Values estimated by a neural network for known or invented materials (not first-principles results).

We ran ML-HSE06 on the (100) surface of monoclinic SnHgAg2Se2O2 [#5] (from the bulk band edges) and found that its ionisation energy is 5.69 eV.